Neural-network predictions for known or invented materials.

Formula	Space group	Theory	Remark	Result
AlZr/Al2O3	-	ML-r2SCAN	a learned potential made the glass	unrelaxed work of separation 2.1 J/m²
amorphous As49Ga14Te37	-	ML-r²SCAN+rVV10	a learned potential made the glass	formation energy 0.0 eV/atom
a-Te-Ag-Bi (20 at.% Ag and 4 at.% Bi, balance Te)	-	ML-r²SCAN+rVV10	a learned potential made the glass	formation energy 0.1 eV/atom
LaRhSi3	I4mm, tetragonal	ML-r²SCAN+rVV10	-	predicted band gap 0.0 eV